Surrogate-model predictions

formula; method; remark; work of interfacial separation [J m-2]
Sn (101)/RbLaO2 (10-14) stack; estimated r2SCAN+rVV10; this method failed a lab check: work of separation; 0.6
Pnma Ir2Si(001) on Fd-3m ZrW2(110); estimated r2SCAN+rVV10; -; 5.7